Properties predicted by machine learning for known or invented materials

formula & symmetry & system & method & remark & result \\
\hline
In3PS3 & P3m1 & - & ML-hybrid DFT (HSE06) & - & predicted band gap 1.71 eV \\
amorphous IrFeB (atomic ratio Ir:Fe:B = 56:25:19) & - & - & ML-DFT (r2SCAN) & a learned potential made the glass; the modulus is about 15% above a fully relaxed glass's & Young's modulus 168 GPa \\
Te$_{7}$Se$_{4}$ & P2$_{1}$2$_{1}$2 & - & ML-DFT (r2SCAN) & - & shear modulus 6.2 GPa \\
amorphous BCN:H (52 at.% B, 29 at.% C, 12 at.% N and 7 at.% H, 2.817 g/cm3) & - & - & ML-r2SCAN+rVV10 & a learned potential made the glass & Young's modulus 472 GPa \\
Ag$_{7}$Ge$_{7}$MoPd$_{19}$ & I4/mmm & (112)-oriented surface & ML-DFT (r2SCAN) & - & surface energy 1.26 J/m2 \\
amorphous GaBC (atomic ratio Ga:B:C = 14:10:76, 1.640 g/cm3) & - & - & ML-r2SCAN+rVV10 & a learned potential made the glass & formation energy 0.53 eV/atom \\
Hf$_{3}$Ti$_{4}$As$_{4}$ & Immm & - & ML-DFT (r2SCAN) & - & plasma frequency 2.78 eV \\
C$_{21}$H$_{12}$OCr$_{2}$ & P2/c & - & ML-r2SCAN+rVV10 & - & formation energy -0.01 eV/atom \\
Zn$_{2}$MoO$_{4}$(TeO$_{3}$) & P2$_{1}$ & Ag$_\text{Zn}$, in the growth that favours it most & ML-r2SCAN with HSE06 band edges & further charges may be stable & formation energy with Fermi level in mid gap 0.94 eV \\
Pm-3m ScPd3(100) on R-3m RbPrSe2(0001) & - & - & ML-r2SCAN+rVV10 & this method failed a lab check & work of separation 0.41 J/m² \\
Fr6NaNi3F14 & Pm & - & ML-r2SCAN+U and HSE06 & - & static dielectric constant 7.6 \\
amorphous Al$_{15.7}$Ta$_{12.6}$Y$_{6.6}$O$_{65}$ & - & - & ML-hybrid DFT (HSE06) & a learned potential made the glass & predicted gap with tail states 5.04 eV \\